Surrogate-model predictions

Formula; Space group; Case; Theory; Remark; Result
monoclinic HfO2; -; Si_Hf substitution beside Se replacing an O atom; ML-predicted HSE06; shallow levels aren't counted; transition level above valence band (+4/+2) 1.63 eV
β-Ga2O3; -; 1NN complex of K on the Ga sublattice with a single W atom replacing Ga; ML-estimated HSE06; shallow levels aren't counted; +1/0 ionization level above the VBM 2.61 eV
wurtzite ZnO; -; first-neighbour pair formed by Mg on the Zn sublattice and a single Fe interstitial; surrogate HSE06; shallow levels aren't counted; transition level above valence band (+3/+2) 0.27 eV
wurtzite AlN; P63mc; complex of a Ta_Al substitution and an extra, interstitial Li atom; ML-predicted HSE06; shallow levels aren't counted; E(0/-1) − E_VBM 4.79 eV
α-quartz SiO2; -; O at an interstitial site next to the F interstitial; ML-estimated HSE06; shallow levels aren't counted; -1/-3 level, VBM-referenced 5.3 eV
wurtzite GaN; -; W on the Ga site beside In replacing a Ga atom; ML-estimated HSE06; shallow levels aren't counted; transition level above valence band (+2/+1) 1.89 eV
rutile GeO2; -; Al substituting for Ge next to one Cr atom in an interstitial position; ML-HSE06; shallow levels aren't counted; +2/+1 charge-state transition energy above the VBM 1.8 eV
molybdenite (MoS2); P63/mmc; silicon substituting for sulfur beside a carbon atom occupying a sulfur site; ML-estimated HSE06; shallow levels aren't counted; thermodynamic 0/-1 level above the valence band 0.87 eV
4H-SiC; P63mc; Ag on C's site next to Ge on Si's site; ML-predicted HSE06; shallow levels aren't counted; +2/+1 charge-state transition energy above the VBM 0.39 eV
diamond cubic Si; Fd-3m; Fe at an interstitial site with interstitial H as its nearest neighbour; ML-HSE06; shallow levels aren't counted; transition level above valence band (+1/0) 0.05 eV
HfSiO4; I41/amd; 1NN complex of S on the O sublattice with Be occupying one Si site; estimated HSE06; shallow levels aren't counted; position of the +4/+2 level above the VBM 1.19 eV
alpha-Al2O3; -; nearest-neighbour pair of a single I atom replacing O and Fe on the Al sublattice; surrogate HSE06; shallow levels aren't counted; (+2/+1) level measured from the valence band maximum 1.11 eV
zinc-blende GaAs; F-43m; nearest-neighbor pair of carbon substituting for gallium and aluminum on the gallium site; surrogate HSE06; shallow levels aren't counted; transition level above valence band (+1/-1) 1.24 eV